| compound | theory | remark | Ec − EF at the interface [eV] |
|---|---|---|---|
| ErZn12/silicon(100) interface | ML-r2SCAN with HSE06 band edges | this method failed a lab check; 4f levels left out | 0.34 |
| Nb3Au2/zinc sulfide (001) interface | ML-r2SCAN with HSE06 band edges | this method failed a lab check | 1.20 |
| Mn5Ge3 on Ge(001) | ML-r2SCAN with HSE06 band edges | this method failed a lab check | 0.57 |
| Ti2Pd/β-Ga2O3(-201) interface | ML-r2SCAN with HSE06 band edges | this method failed a lab check | -0.32 |
| HfGa2/zinc sulfide (110) interface | ML-r2SCAN with HSE06 band edges | this method failed a lab check | 1.22 |
| NbSn2 on 3C-SiC(001) | ML-r2SCAN with HSE06 band edges | this method failed a lab check | 0.42 |
| Be2Fe/c-BN(001) interface | ML-r2SCAN with HSE06 band edges | this method failed a lab check | 2.98 |
| BeCu/AlGaN2(000-1) interface | ML-r2SCAN with HSE06 band edges | this method failed a lab check | 2.03 |